Surrogate-model predictions

[surrogate HSE06] 4H-SiC, C at a site normally held by Si next to one Co atom in an interstitial position: association energy for C_Si(0) + Co_i(-1) → C_Si–Co_i(-1) = 1.44 eV
[ML-HSE06] diamond cubic Si, P_Si-Cr_i pair (remark: shallow levels aren't counted): position of the +2/+1 level above the VBM = 0.57 eV